formula	space group	system	theory	remark	result
Sc₄SbGa	No. 124	-	ML-r2SCAN	-	states at Fermi level 0.72 per eV per atom
Y₅Ga₂Sn	No. 140	-	ML-r2SCAN	-	hydrostatic bulk modulus 60 GPa
NdOBr	No. 129	neodymium self-interstitial (Ndᵢ), at the chemical potential limit most favorable to the defect	ML-r²SCAN with HSE06 band edges	further charges may be stable	formation energy with Fermi level at valence band top (charge -1) 10.80 eV
α-Ga(100)/hexagonal ZnO(0001)A	-	-	ML-r²SCAN+rVV10 with HSE06 band edges	this method failed a lab check	hole barrier 2.55 eV
Ti₄MnP₂	No. 140	-	ML-r2SCAN	-	largest atomic moment 2.30 μB
ZrInAl₂	No. 63	-	ML-r2SCAN	-	plasmonic quality −ε1/ε2 at 633 nm 0.00
Pt₁₅HfSe₁₆	No. 42	-	ML-r2SCAN	-	density 10.5 g/cm³
P-4m2 Ga2AsP(001) [zincblende (100)] on Pnnm PtO2(110)	-	-	ML-r²SCAN+rVV10	-	shortest distance across 1.82 Å
SrEu₃Mg₃NiF₁₆	No. 65	-	ML-r²SCAN+U	-	hole mass (along c) 49 m_e
ZnAu2GeSe3S	P1	-	ML-r²SCAN+rVV10 and r²SCAN	-	strongest infrared line 332 cm-1
Hf₂Co₃Cu₃Te₄P₃	No. 123	-	ML-r²SCAN+rVV10	-	elastic constant (C44) 28.3 GPa
Ba₂SrBi₂Sn₄	No. 164	-	ML-r²SCAN+rVV10	-	net magnetic moment 0.000 μB/atom
Sr₃In₂MoO₉	No. 1	-	ML-r2SCAN	-	elastic constant (C33) 226 GPa
MgCdSeS	No. 29	-	ML-r2SCAN	-	electronic polarisability 14.0 Å³ per formula unit
BaAl2ZrO6	P-1	-	ML-r2SCAN	-	formation energy with spin-orbit coupling -3.40 eV/atom
MgPdPtGa	F-43m	-	ML-r2SCAN	-	net magnetic moment 0.000 μB/atom
TeO	C2	-	ML-r²SCAN+rVV10 and r²SCAN	-	largest longitudinal e 2.27 C/m²
ZrZn2Ge7Sb8Au2C4	R-3m	-	ML-r2SCAN	-	lowest plasma frequency 0.93 eV
Ca2TiSnSi2O10	P-1	-	ML-r2SCAN	-	electron density of states mass 8.3 m_e
MgCuSi4O10	P2	-	ML-r²SCAN+U	-	volume 12.3 Å³/atom
RuPt₁₅B₁₆	No. 8	-	ML-r2SCAN	-	states at Fermi level 0.214 per eV per atom
Ca₃OF₅	No. 31	-	ML-r²SCAN+U	-	longitudinal sound speed 6.37 km/s
Hf3GeS4	P2/m	-	ML-r2SCAN	-	resistivity times mean free path along worst axis 89 ×10⁻¹⁶ Ω m²
orthorhombic SrZrO₃(001) covered by cubic SrTl(110)	-	-	ML-r²SCAN+rVV10	-	interface dipole 0.40 eV